# Predictions of a model fitted to DFT for known or invented materials (not calculations)

Crystal & Symmetry & Theory & Mean electron effective mass [m_e] \\
\hline
ordered LiI₀.₈Cl₀.₂ & I4 & ML-r²SCAN+rVV10 & 0.4 \\